A fitted model's guesses for possibly hypothetical materials (not first-principles results).

RuN3F2 (P-1, #2) by ML-r2SCAN meta-GGA → static dielectric constant 5.06
ZnTiO3 (R3c) by ML-r²SCANh → static dielectric constant 33.3